Crystal  Space group  System  Functional  Remark  Formation energy with Fermi level in mid gap [eV]
dithallium trioxide  #14  Tl interstitial (Tl_i), growth conditions most conducive to defect formation  ML-r²SCAN with HSE06 band edges  further charges may be stable  0.3